Surrogate-model predictions for possibly hypothetical materials (not simulated directly).

[ML-r2SCAN+rVV10] cubic Cu3VS4 (110)/cubic ThP (100) interface (remark: this method failed a lab check): ideal work of separation = 1.4 J/m2
[ML-r2SCAN+rVV10] cubic Ag (110)/hexagonal AuSn (10-11) interface (remark: this method failed a lab check): ideal work of separation = 2.0 J/m2
[ML-r2SCAN+rVV10] P6/mmm ScB2(11-20) on P-3m1 SrMg2N2(0001) (remark: this method failed a lab check): ideal work of separation = 2.1 J/m2
[ML-r2SCAN+rVV10] cubic Fe (100)/trigonal TiS2 (0001) interface (remark: this method failed a lab check): ideal work of separation = 2.0 J/m2
[ML-r2SCAN+rVV10] tetragonal AlInAs2 (100) [zincblende (110)]/tetragonal AgGaS2 (101) interface (remark: this method failed a lab check): ideal work of separation = 0.8 J/m2
[ML-r2SCAN+rVV10] cubic Au (111)/tetragonal Cu2ZnGeS4 (110) interface, lattice match 2 (remark: this method failed a lab check): ideal work of separation = 1.0 J/m2
[ML-r2SCAN+rVV10] cubic HfW2 (100)/cubic CsPbF3 (110) interface (remark: this method failed a lab check): ideal work of separation = 1.9 J/m2
[ML-r2SCAN+rVV10] orthorhombic AgCuS (010)/cubic BaS (100) interface (remark: this method failed a lab check): ideal work of separation = 0.4 J/m2
[ML-r2SCAN+rVV10] Fd-3m TiW(110) [bcc (110)] on R-3m Bi2Se3(0001) (remark: this method failed a lab check): ideal work of separation = 2.7 J/m2
[ML-r2SCAN+rVV10] hexagonal Hf2S (10-12)/rhombohedral InF3 (0001) interface (remark: this method failed a lab check): ideal work of separation = 3.9 J/m2
[ML-r2SCAN+rVV10] tetragonal NiF2 (110)/hexagonal Ru (10-10) interface (remark: this method failed a lab check): ideal work of separation = 1.5 J/m2
[ML-r2SCAN+rVV10] tetragonal La2BiO2 (101)/tetragonal LaSF (001) interface (remark: this method failed a lab check): ideal work of separation = 0.9 J/m2
[ML-r2SCAN+rVV10] P4/nmm ZrS(001) on R-3m KYS2(10-14) (remark: this method failed a lab check): ideal work of separation = 0.5 J/m2
[ML-r2SCAN+rVV10] cubic RuAl (110)/trigonal CaMg2N2 (10-11) interface (remark: this method failed a lab check): ideal work of separation = 1.4 J/m2
[ML-r2SCAN+rVV10] orthorhombic Ca3AsN (100)/cubic Cu (111) interface (remark: this method failed a lab check): ideal work of separation = 1.4 J/m2
[ML-r2SCAN+rVV10] orthorhombic BaTiO3 (010)/cubic PrH2 (110) interface, lattice match 2 (remark: this method failed a lab check): ideal work of separation = 1.6 J/m2
[ML-r2SCAN+rVV10] P63/mmc YSF(10-10) on Fd-3m Si(100) (remark: this method failed a lab check): ideal work of separation = 0.9 J/m2
[ML-r2SCAN+rVV10] tetragonal K2MgH4 (001)/monoclinic MgGeO3 (110) interface (remark: this method failed a lab check): ideal work of separation = 0.5 J/m2
[ML-r2SCAN+rVV10] cubic Xe (111)/orthorhombic SrGa2Te4 (010) interface (remark: this method failed a lab check): ideal work of separation = 0.2 J/m2
[ML-r2SCAN+rVV10] cubic BaF2 (110)/rhombohedral Al2O3 (01-12) interface (remark: this method failed a lab check): ideal work of separation = 1.0 J/m2
[ML-r2SCAN+rVV10] P-43m Cu3VS4(110) on P21/c La2Si2O7(011) (remark: this method failed a lab check): ideal work of separation = 1.0 J/m2
[ML-r2SCAN+rVV10] rhombohedral Sr3V2O8 (0001)/orthorhombic Al2TiO5 (010) interface (remark: this method failed a lab check): ideal work of separation = 0.7 J/m2
[ML-r2SCAN+rVV10] rhombohedral CaCN2 (11-20)/monoclinic Pb2O3 (10-1) interface (remark: this method failed a lab check): ideal work of separation = 1.0 J/m2
[ML-r2SCAN+rVV10] tetragonal AlInP2 (112) [zincblende (110)]/orthorhombic BaGeO3 (001) interface (remark: this method failed a lab check): ideal work of separation = 0.8 J/m2